Output of a DFT surrogate

When an As-for-B substitution (AsB) in Li$_{6}$Ho(BO$_{3}$)$_{3}$ (P2$_{1}$/c, monoclinic) (optimal growth conditions for forming the defect) is calculated with ML-r2SCAN with HSE06 band edges (remark: further charges may be stable), the defect formation energy with E$_{F}$ halfway between the VBM and CBM is 1.92 eV.
When the (001) surface of Nd5NS4 (C2/m) is calculated with ML-RPBE, the RPBE ΔE$_{ads}$(*H) is -0.65 eV.
We ran ML-PBEsol on the (001) surface of Zn2Ru3P3 (Pnma) and found that its work function Φ is 4.54 eV.
We ran ML-r2SCAN on UMo$_{3}$Ge$_{2}$ (P6/mmm, hexagonal) and found that its free-carrier plasma frequency is 3.66 eV.
We ran ML-r2SCAN on La$_{6}$(NH$_{2}$)$_{2}$Sn$_{5}$(010) (P2$_{1}$/c, monoclinic) and found that its r2SCAN-calculated adsorption energy E$_{ads}$ for OH is -1.78 eV.
When PdCoO$_{2}$/AlAs(001) is calculated with ML-r2SCAN, the interfacial energy σ is -3.71 J m-2.
We ran an ML model of the study of adsorption in HSE06+D4 (starting from r2SCAN's structures) on the (001) surface of LaZrGa (I4/mmm) and found that its OH adsorption energy (HSE06+D4) is -1.55 eV.
We ran ML-HSE06 on Cs$_{2}$K$_{2}$MgGa$_{2}$As$_{4}$ (Pccm, orthorhombic) and found that its predicted electronic band gap is 1.63 eV.
When La2TaN3 (Immm) is calculated with ML-r2SCAN, the ΔH$_{f}$ is -1.48 eV/atom.
When the GaPSb (Sb fraction 0.4375)–InAlAs (In fraction 0.625) heterointerface (substrate: In$_{0.5}$Al$_{0.5}$As(001)) is calculated with ML-HSE06+SOC (remark: this method failed a lab check), the band offset VBM(first layer) − VBM(second layer) is 0.45 eV.
We ran ML-HSE06 on AlRuSbO$_{6}$(100) (P4$_{2}$nm, tetragonal) (from the bulk band edges) and found that its IP is 8.10 eV.
When Zr$_{3}$Rh$_{9}$Sn$_{3}$Si$_{2}$ (P$\bar{6}$2m, hexagonal) is calculated with ML-r2SCAN, the predicted electronic band gap is 0.00 eV.
We ran an ML model of the study of a defect (r2SCAN, against HSE06's band edges) on the H interstitial ($\mathrm{H_{i}}$) in B$_{7}$AsP$_{6}$ (R3, rhombohedral) (remark: further charges may be stable) and found that its defect formation energy (DFE) with E$_{F}$ at the center of the band gap, under defect-favoring growth conditions is 3.15 eV.
We ran ML-r2SCAN+rVV10 with HSE06 band edges on the Al(110) (Fm$\bar{3}$m)/SrSnO$_{3}$(001) (Pnma) contact (remark: this method failed a lab check) and found that its barrier height Φ$_{Bn}$ is -0.07 eV.
We ran ML-r2SCAN+rVV10 on P63/mmc Mg(0001) on Fm-3m PbS(100) (remark: this method failed a lab check) and found that its work of separation is 0.68 J m-2.
We ran ML-r2SCAN on a neutral Al vacancy defect (VAl) in NiAl$_{2}$O$_{3}$(O$_{2}$) (C2/c, monoclinic) (Al-rich chemical potentials) and found that its energy of formation is 12.26 eV.
When V3Pd (P4/nmm) is calculated with ML-r2SCAN, the room-temperature resistivity is 40.1 μΩ·cm.
We ran ML-r2SCAN+rVV10 on 1L WSSe (S side down) supported on VN(100) and found that its unrelaxed work of adhesion is 0.60 J m-2.
We ran ML-r2SCAN+rVV10 on a-Ti$_{0.51}$Al$_{0.45}$Sr$_{0.04}$O$_{1.262}$N$_{0.315}$ (remark: a learned potential made the glass) and found that its mass per unit volume is 3.72 g/cm3.
We ran ML-r2SCAN on IrTe$_{2}$/6H-SiC(000$\bar{1}$) and found that its interfacial energy σ is 1.03 J m-2.
When the Na interstitial ($\mathrm{Na_{i}}$) in OsS$_{2}$ (Pnnm, orthorhombic) is calculated with an ML model of the study of a defect (r2SCAN, against HSE06's band edges) (remark: further charges may be stable), the defect formation energy (DFE) with E$_{F}$ at the center of the band gap, under defect-favoring growth conditions is 3.65 eV.
We ran ML-r2SCAN on a neutral Mg vacancy defect (VMg) in Mg$_{5}$(BO$_{3}$)$_{3}$F (P$\bar{4}$2m, tetragonal) (Mg-rich chemical potentials) and found that its energy of formation is 9.08 eV.
When the β-Ga$_{2}$O$_{3}$–β-AlIn$_{0.25}$Ga$_{0.75}$O$_{3}$ heterointerface (substrate: β-Al$_{0.5}$In$_{0.25}$Ga$_{1.25}$O$_{3}$(010)) is calculated with an ML model of a dielectric-dependent hybrid+SOC (remark: this method failed a lab check), the band offset VBM(first layer) − VBM(second layer) is 0.08 eV.
We ran ML-r2SCAN+rVV10 on 1L GaSe supported on TiN(110) and found that its unrelaxed work of adhesion is 1.57 J m-2.